# Estimates from a network trained on simulations for possibly hypothetical materials

Calculations on VIn4Sn2Bi2Se10 (space group Pmn2_1) with ML-r2SCAN+rVV10 yield a bulk modulus of 35 GPa. With ML-HSE06 hybrid DFT, we obtain for CsLaZn2Cl8 (space group R-3) an estimated band gap of 5.7 eV. Calculations on Hf4Ru5Sn (space group P4/mmm) with ML-r2SCAN meta-GGA yield a plasma frequency of 2.9 eV. Calculations on the (01-12) facet of Cs2PbNb6Br18 (space group R-3) with an ML model of the study of adsorption in HSE06 (starting from r2SCAN+rVV10's structures) yield an adsorption energy of CO by HSE06 of -0.4 eV. With ML-HSE06 hybrid DFT, we obtain for MnIn2O5 (space group Pnma) an estimated band gap of 2.6 eV. With ML-r2SCAN+rVV10, we obtain for the (001) surface of AlS (space group C2/m) an ionization potential of 6.0 eV. Calculations on Ge2SiO6 (space group P-42_1m) with ML-r2SCAN meta-GGA yield a shear modulus of 152 GPa. Calculations on In(101) on TiO2-ended BaTiO3(001) (cubic perovskite structure) with ML-r2SCAN+rVV10 with HSE06 band edges yield an electron barrier of -0.1 eV. With ML-r2SCAN+rVV10, we obtain for amorphous SiC:H (65 at.% Si, 20 at.% C and 15 at.% H, density 2.420 g/cm³) (remark: a learned potential made the glass) a formation energy of 0.2 eV/atom. Calculations on amorphous GeSiPTe (atomic ratio Ge:Si:P:Te = 24:17:8:51) with ML-r2SCAN+rVV10 (remark: a learned potential made the glass) yield a formation energy of 0.1 eV/atom. Calculations on a neutral vacant oxygen site in C9H6O2 (space group P-1) (O-rich) with ML-r2SCAN meta-GGA yield a formation energy of 3.0 eV. With ML-r2SCAN+rVV10, we obtain for CdInSbSe (space group R3m) a formation energy of -0.4 eV per atom. With ML-r2SCAN+rVV10, we obtain for fcc Cu(111) on top of tetragonal BaWO4(001) (remark: this method failed a lab check) a work of separation of 0.6 J/m². With ML-r2SCAN with HSE06's shift, we obtain for amorphous Bi60Al40 oxide (remark: a learned potential made the glass; this method failed a lab check) an estimated Tauc gap of 3.4 eV. With ML-r2SCAN+rVV10, we obtain for Ba2TmI7 (space group P21/c) a shear modulus of 9 GPa. Calculations on CaMgP2S6 in bilayer form with ML-r2SCAN+rVV10 (remark: this method failed a lab check) yield a work of separation of 0.21 J/m². With ML-r2SCAN meta-GGA, we obtain for HgTi3N2 (space group R-3m) a bulk modulus of 187 GPa. Calculations on the (110) facet of Ba9La2S12 (space group C2/m) (from the bulk band edges) with ML-HSE06 hybrid DFT yield an ionization potential of 5.1 eV. With ML-r2SCAN+rVV10, we obtain for tetragonal WO3(001) on top of TiSi2-type RuAl2(111) (remark: this method failed a lab check) a work of separation of 1.8 J/m². Calculations on tetragonal LaOBr(001) on top of orthorhombic LaCrO3(110) with ML-r2SCAN+rVV10 (remark: this method failed a lab check) yield a work of separation of 0.5 J/m². With ML-r2SCAN+rVV10 with HSE06 band edges, we obtain for a native nitrogen interstitial in yttrium oxide nitrate (YO(NO3)) (space group Pcca) (remark: further charges may be stable) a transition level above valence band (0/-1) of 3.1 eV. Calculations on a film of cubic BaF2(110) on α-CdP2(100) with ML-r2SCAN+rVV10 with HSE06 band edges yield a valence offset (film less substrate) of -4.8 eV. With ML-r2SCAN, quasi-harmonic to first order, we obtain for Tb4Nb3Al3Tl2Ge3 (space group P4/nmm) a mean linear thermal expansion at 300 K by r2SCAN of 10 10⁻⁶/K. Calculations on scheelite-type CaWO4(001) with a Cu(111) overlayer with ML-r2SCAN+rVV10 with HSE06 band edges yield an electron barrier of 1.2 eV. Calculations on LaSn3Al (space group I4mm) with ML-r2SCAN meta-GGA yield a shear modulus of 12 GPa. Calculations on BaAuGe (space group C2/m) with ML-PBEsol+SOC yield a resistivity at 300 K of 74 μΩ cm. With ML-r2SCAN+D3, we obtain for amorphous Ge16Si14S43Se27 (remark: a learned potential made the glass) a formation energy of -0.3 eV/atom. Calculations on Y2Te2S in bilayer form with ML-r2SCAN+rVV10 (remark: this method failed a lab check) yield a work of separation of 0.27 J/m². With ML-r2SCAN+rVV10, we obtain for amorphous Hf26Mg5.3Si3.9O64.9 (remark: a learned potential made the glass) a Young's modulus of 139 GPa. Calculations on MgCdGa2Sb2Te8 (space group I-4) with ML-r2SCAN+rVV10 yield a mean lattice thermal conductivity with one isotope of each element at 300 K by the Boltzmann equation in r2SCAN of 1.0 W/(m K). With ML-r2SCAN meta-GGA, we obtain for FrScO2 (space group P6_3/mmc) a bulk modulus of 101 GPa. With ML-r2SCAN+rVV10 with HSE06 band edges, we obtain for Fm-3m Pt(100) on Cmcm InVO4(001) (remark: this method failed a lab check) an electron barrier of 1.9 eV.